{"compound": "tetragonal BaTiO3(210) covered by MgI2(0001)", "method": "ML-r²SCAN+rVV10", "remark": "this method failed a lab check", "work per unit area to separate the interface into two free surfaces [J/m²]": 0.33}
{"compound": "SrTe(100) covered by Li3N(10-10)", "method": "ML-r²SCAN+rVV10", "remark": "this method failed a lab check", "work per unit area to separate the interface into two free surfaces [J/m²]": 0.50}
{"compound": "Pca21 HfO2(100) on Fm-3m HfO2(110)", "method": "ML-r²SCAN+rVV10", "remark": "this method failed a lab check", "work per unit area to separate the interface into two free surfaces [J/m²]": 2.64}
{"compound": "Fd-3m MgSc2S4(110) on R3c LiNbO3(11-20)", "method": "ML-r²SCAN+rVV10", "remark": "this method failed a lab check", "work per unit area to separate the interface into two free surfaces [J/m²]": 1.08}
{"compound": "Cu2CdSnTe4(001) covered by RuB2(001)", "method": "ML-r²SCAN+rVV10", "remark": "this method failed a lab check", "work per unit area to separate the interface into two free surfaces [J/m²]": 1.77}
{"compound": "MgTiO3(01-12) covered by NbAs(103)", "method": "ML-r²SCAN+rVV10", "remark": "this method failed a lab check", "work per unit area to separate the interface into two free surfaces [J/m²]": 0.82}
{"compound": "P63mc InN(10-10) on Pmn21 WTe2(001)", "method": "ML-r²SCAN+rVV10", "remark": "this method failed a lab check", "work per unit area to separate the interface into two free surfaces [J/m²]": 0.51}
{"compound": "P-6c2 BaTiSi3O9(0001) on Fm-3m HfO2(111), fit 2", "method": "ML-r²SCAN+rVV10", "remark": "this method failed a lab check", "work per unit area to separate the interface into two free surfaces [J/m²]": 1.69}
{"compound": "R-3m Pt2Te3(0001) on P6/mmm AlB2(0001)", "method": "ML-r²SCAN+rVV10", "remark": "this method failed a lab check", "work per unit area to separate the interface into two free surfaces [J/m²]": 0.75}
{"compound": "Fm-3m Li2S(110) on I-42d CuAlTe2(103)", "method": "ML-r²SCAN+rVV10", "remark": "this method failed a lab check", "work per unit area to separate the interface into two free surfaces [J/m²]": 0.67}
{"compound": "BaO(100) covered by LaYO3(110)", "method": "ML-r²SCAN+rVV10", "remark": "this method failed a lab check", "work per unit area to separate the interface into two free surfaces [J/m²]": 0.96}
{"compound": "P212121 As2O5(101) on P-6m2 InSe(0001)", "method": "ML-r²SCAN+rVV10", "remark": "this method failed a lab check", "work per unit area to separate the interface into two free surfaces [J/m²]": 0.30}
{"compound": "R-3m Pt3Te4(0001) on Fd-3m Si(100), fit 3", "method": "ML-r²SCAN+rVV10", "remark": "this method failed a lab check", "work per unit area to separate the interface into two free surfaces [J/m²]": 1.15}
{"compound": "SrTiO3(110) covered by Ta(110), lattice match 4", "method": "ML-r²SCAN+rVV10", "remark": "this method failed a lab check", "work per unit area to separate the interface into two free surfaces [J/m²]": 2.37}
{"compound": "ZnSiAs2(100) covered by Bi2In4S9(001)", "method": "ML-r²SCAN+rVV10", "remark": "this method failed a lab check", "work per unit area to separate the interface into two free surfaces [J/m²]": 0.71}
{"compound": "Pm-3m TiRe(100) on Fd-3m YRh2(100)", "method": "ML-r²SCAN+rVV10", "remark": "this method failed a lab check", "work per unit area to separate the interface into two free surfaces [J/m²]": 4.89}